Values estimated by a neural network for real and hypothetical materials (not simulated directly)

Task: estimate the ML-DFT (r2SCAN) result for Pr2Y2In12Ag (Im-3m).
Answer: 633 nm reflectance 71 %

Task: estimate the ML-DFT (r2SCAN) result for Al$_{3}$IrY$_{3}$GeSi (P$\bar{6}$, #174).
Answer: 633 nm reflectance 49 %

Task: estimate the ML-DFT (r2SCAN) result for Ca$_{2}$Pd$_{3}$Sb$_{4}$Al (P$\bar{4}$m2, #115).
Answer: 633 nm reflectance 39 %

Q: What does ML-DFT (r2SCAN) give for InRh$_{2}$Si (Cmcm, #63)?
A: The 633 nm reflectance is 48 %.

Task: estimate the ML-DFT (r2SCAN) result for Os$_{2}$Tc$_{3}$Mn$_{3}$N$_{4}$ (Pmm2, #25).
Answer: 633 nm reflectance 56 %

Task: estimate the ML-DFT (r2SCAN) result for CuPd$_{11}$Ca (C2/m, #12).
Answer: 633 nm reflectance 65 %

Q: What does ML-DFT (r2SCAN) give for Zn$_{2}$AgPdSc$_{4}$ (R$\bar{3}$m, #166)?
A: The 633 nm reflectance is 44 %.

Q: What does ML-DFT (r2SCAN) give for Ga$_{2}$Zn$_{2}$ScLa (P$\bar{3}$m1, #164)?
A: The 633 nm reflectance is 51 %.

Q: What does ML-DFT (r2SCAN) give for Sc3Ru3SiTi2 (P-62m)?
A: The 633 nm reflectance is 55 %.

Task: estimate the ML-DFT (r2SCAN) result for Sc$_{3}$InPd$_{4}$ (R$\bar{3}$m, #166).
Answer: 633 nm reflectance 54 %

Task: estimate the ML-DFT (r2SCAN) result for TiPd15Ag4 (P4/mmm).
Answer: 633 nm reflectance 67 %

Q: What does ML-DFT (r2SCAN) give for Ag$_{6}$La$_{3}$Si$_{5}$ (Immm, #71)?
A: The 633 nm reflectance is 47 %.

Q: What does ML-DFT (r2SCAN) give for ZnMoB$_{4}$ (Immm, #71)?
A: The 633 nm reflectance is 48 %.

Task: estimate the ML-DFT (r2SCAN) result for V$_{2}$AuSi (P4/mmm, #123).
Answer: 633 nm reflectance 53 %

Task: estimate the ML-DFT (r2SCAN) result for Zr4Pt2Ba5 (P2/m).
Answer: 633 nm reflectance 51 %

Task: estimate the ML-DFT (r2SCAN) result for Al$_{2}$Y$_{3}$Si$_{4}$ (C2/m, #12).
Answer: 633 nm reflectance 57 %

Q: What does ML-DFT (r2SCAN) give for AuLaY$_{2}$Ba (P4/mmm, #123)?
A: The 633 nm reflectance is 57 %.

Task: estimate the ML-DFT (r2SCAN) result for Ir$_{3}$ReNb$_{7}$Sc (I4/m, #87).
Answer: 633 nm reflectance 62 %

Task: estimate the ML-DFT (r2SCAN) result for PdNi$_{4}$Y$_{2}$Sb$_{3}$ (P$\bar{4}$m2, #115).
Answer: 633 nm reflectance 49 %

Task: estimate the ML-DFT (r2SCAN) result for Ba2Ca2Cu2Pd5F4 (P-3m1).
Answer: 633 nm reflectance 40 %

Task: estimate the ML-DFT (r2SCAN) result for Hg$_{5}$Pd$_{3}$Te (I$\bar{4}$m2, #119).
Answer: 633 nm reflectance 55 %

Task: estimate the ML-DFT (r2SCAN) result for RuAs$_{4}$ (P2$_{1}$/c, #14).
Answer: 633 nm reflectance 44 %

Q: What does ML-DFT (r2SCAN) give for Y4TiSn4Pd6Au (P3m1)?
A: The 633 nm reflectance is 48 %.

Q: What does ML-DFT (r2SCAN) give for Zn$_{2}$Pd$_{3}$Mg$_{2}$ (C2/m, #12)?
A: The 633 nm reflectance is 72 %.

Task: estimate the ML-DFT (r2SCAN) result for Lu$_{5}$O$_{2}$Br (C2/c, #15).
Answer: 633 nm reflectance 45 %

Q: What does ML-DFT (r2SCAN) give for SrB$_{2}$NbN$_{4}$ (P2/m, #10)?
A: The 633 nm reflectance is 18 %.

Task: estimate the ML-DFT (r2SCAN) result for Zn$_{2}$Rh$_{4}$NbGe (P4/mmm, #123).
Answer: 633 nm reflectance 51 %

Task: estimate the ML-DFT (r2SCAN) result for Cu4Au (I4/m).
Answer: 633 nm reflectance 71 %

Task: estimate the ML-DFT (r2SCAN) result for Ir$_{2}$Ni$_{4}$Sr$_{3}$As$_{6}$ (Immm, #71).
Answer: 633 nm reflectance 49 %

Q: What does ML-DFT (r2SCAN) give for Zn$_{6}$Cu$_{5}$Fe (Immm, #71)?
A: The 633 nm reflectance is 72 %.

Task: estimate the ML-DFT (r2SCAN) result for Mg2Pt5B2Ge (P21/m).
Answer: 633 nm reflectance 55 %

Q: What does ML-DFT (r2SCAN) give for BiInAg$_{6}$ (R3, #146)?
A: The 633 nm reflectance is 74 %.